Estimated by a model fitted to DFT

ML-hybrid DFT (HSE06) predicts that Zr on Si's site next to interstitial H in β-Si3N4 (P63/m) (remark: shallow levels aren't counted) has an E$_{c}$ − ε(3−/2−) of 0.24 eV.

ML-hybrid DFT (HSE06) predicts that a defect pair of an O substitutional and an Ag substitutional in C (Fd$\bar{3}$m) (remark: shallow levels aren't counted) has an E$_{c}$ − ε(0/1+) of 3.97 eV.

estimated hybrid DFT (HSE06) predicts that C on La's site next to N on O's site in hexagonal La2O3 (P-3m1) (remark: shallow levels aren't counted) has an E$_{c}$ − ε(6−/4−) of 0.61 eV.

estimated hybrid DFT (HSE06) gives a defect pair of Te incorporated on the O sublattice and Al incorporated on the Ti sublattice in anatase (TiO$_{2}$) (remark: shallow levels aren't counted) an E$_{c}$ − ε(5+/7+) of 2.62 eV.

ML-predicted hybrid DFT (HSE06) gives a defect pair of a C interstitial defect and Ag incorporated on the Hf sublattice in monoclinic HfO$_{2}$ (P2$_{1}$/c) (remark: shallow levels aren't counted) an E$_{c}$ − ε(5−/3−) of 1.2 eV.

ML-hybrid DFT (HSE06) gives a defect pair of Ba incorporated on the Zn sublattice and As incorporated on the Zn sublattice in InGaZnO$_{4}$ (P2/m) (an ordered alloy) (remark: shallow levels aren't counted) an E$_{c}$ − ε(2+/3+) of 1.24 eV.

ML-hybrid DFT (HSE06) gives a defect pair of a S vacancy defect and O incorporated on the S sublattice in sphalerite (ZnS) (remark: shallow levels aren't counted) an E$_{c}$ − ε(0/2+) of 1.79 eV.

ML-hybrid DFT (HSE06) gives B on Si's site next to P on N's site in Si2N2O (Cmc21) (remark: shallow levels aren't counted) an E$_{c}$ − ε(2+/3+) of 6.08 eV.

ML-estimated hybrid DFT (HSE06) gives I on O's site next to Te on O's site in α-quartz SiO2 (P3221) (remark: shallow levels aren't counted) an E$_{c}$ − ε(0/1+) of 1.96 eV.

surrogate hybrid DFT (HSE06) predicts that a defect pair of Nb incorporated on the Al sublattice and C incorporated on the Al sublattice in sapphire (Al$_{2}$O$_{3}$) (remark: shallow levels aren't counted) has an E$_{c}$ − ε(1+/3+) of 4.45 eV.

surrogate hybrid DFT (HSE06) gives a defect pair of a Be interstitial defect and N incorporated on the F sublattice in fluorite CaF$_{2}$ (remark: shallow levels aren't counted) an E$_{c}$ − ε(2−/0) of 0.93 eV.

ML-hybrid DFT (HSE06) gives a defect pair of a Ni interstitial defect and an Ag substitutional in Si (remark: shallow levels aren't counted) an E$_{c}$ − ε(0/1+) of 0.94 eV.

ML-predicted hybrid DFT (HSE06) gives a defect pair of a Si vacancy defect and P incorporated on the Si sublattice in zinc-blende SiC (remark: shallow levels aren't counted) an E$_{c}$ − ε(0/1+) of 1.5 eV.

ML-predicted hybrid DFT (HSE06) gives a defect pair of In incorporated on the Zr sublattice and Cl incorporated on the O sublattice in monoclinic ZrO$_{2}$ (P2$_{1}$/c) (remark: shallow levels aren't counted) an E$_{c}$ − ε(2+/4+) of 4.77 eV.

surrogate hybrid DFT (HSE06) predicts that a defect pair of Si incorporated on the N sublattice and C incorporated on the N sublattice in AlN (remark: shallow levels aren't counted) has an E$_{c}$ − ε(0/1+) of 3.71 eV.

ML-predicted hybrid DFT (HSE06) gives a defect pair of a Zn vacancy defect and Ca incorporated on the Zn sublattice in ZnTe (remark: shallow levels aren't counted) an E$_{c}$ − ε(2−/1−) of 1.7 eV.